According to ML-DFT (r2SCAN), the (Au_Al + Al_Au) defect complex in SrAl2Au (space group Cmcm) (charge: 0) has a ΔE for site exchange of a nearby atom pair of 0.9 eV.

According to ML-r²SCAN+rVV10, the (10-2) face of C7H7NS5 (space group P21/c) has a valence band maximum below the vacuum level of 5.0 eV.

At the ML-r²SCAN+rVV10 with HSE06 band edges level, N substituting for S in ScInS3 (space group Cmc21) (remark: further charges may be stable) shows a (0/−) defect level above the top of the valence band of 0.3 eV.

At the ML-hybrid DFT (HSE06) level, C2H8Cl2CuGe4 (space group C2/c) shows a predicted band gap Eg of 2.4 eV.